Machine-learning estimates, not calculations

Q: What does surrogate r²SCAN+rVV10 give for cubic MgAu(100) on CrB-type TaB(010)?
A: The interface separation energy is 3.97 J/m2.